Machine-learning estimates, not calculations

| formula | space group | case | functional | remark | result |
|---|---|---|---|---|---|
| wurtzite GaN | P63mc | Hf_Ga-Cl_i complex | ML-HSE06 | shallow levels aren't counted | +2/+1 thermodynamic level (from VBM) 1.8 eV |
| alpha-Al2O3 | R-3c | Cl on O's site next to interstitial F | ML-HSE06 | shallow levels aren't counted | position of the +1/0 level above the VBM 1.4 eV |
| monoclinic HfO2 | - | Re on the Hf sublattice and Nb at a site normally held by Hf side by side | estimated HSE06 | shallow levels aren't counted | transition level above valence band (+2/+1) 3.47 eV |
| HfZrO4 | Pc | complex of N replacing an O atom and a V_Zr vacancy, an ordered alloy | ML-predicted HSE06 | shallow levels aren't counted | thermodynamic 0/-1 level above the valence band 2.52 eV |
| 4H-SiC | P63mc | nearest-neighbour configuration of the Cr_i defect and Ga on the Si sublattice | surrogate HSE06 | shallow levels aren't counted | E(+1/0) − E_VBM 1.6 eV |